Machine-learning estimates, not calculations

ML-estimated r2SCAN+rVV10 predicts that P63/mmc Ti2AlC(0001) on F-43m InSb(110) (remark: this method failed a lab check: work of separation) has a W<sub>sep</sub> of 2.49 J m-2.

ML-estimated r2SCAN+rVV10 predicts that W (100) [Pm-3n] grown on AgBr (100) [Fm-3m] (remark: this method failed a lab check: work of separation) has a W<sub>sep</sub> of 2.1 J m-2.

ML-estimated r2SCAN+rVV10 gives Co (0001) [P6<sub>3</sub>/mmc] grown on CaPdF<sub>6</sub> (10-11) [R-3] (remark: this method failed a lab check: work of separation) a W<sub>sep</sub> of 2.47 J m-2.

ML-estimated r2SCAN+rVV10 predicts that ScPd<sub>3</sub> (110) [Pm-3m] grown on Ag (110) [Fm-3m] has a W<sub>sep</sub> of 3.29 J m-2.

ML-estimated r2SCAN+rVV10 predicts that SrTl (111) [Pm-3m] grown on CdF<sub>2</sub> (111) [Fm-3m] (remark: this method failed a lab check: work of separation) has a W<sub>sep</sub> of 1.29 J m-2.

ML-estimated r2SCAN+rVV10 predicts that SmRh (110) [Pm-3m] grown on GeO<sub>2</sub> (01-11) [P3<sub>1</sub>21] (remark: this method failed a lab check: work of separation) has a W<sub>sep</sub> of 3.09 J m-2.

ML-estimated r2SCAN+rVV10 gives CuAu(101) on Ti2N(101) (anti-rutile structure) (remark: this method has passed no lab check, and failed one on pairs that react) a W<sub>sep</sub> of 2.79 J m-2.

ML-estimated r2SCAN+rVV10 predicts that Tc (10-11) [P6<sub>3</sub>/mmc] grown on Ga<sub>2</sub>O<sub>3</sub> (10-11) [R-3c] (remark: this method failed a lab check: work of separation) has a W<sub>sep</sub> of 2.69 J m-2.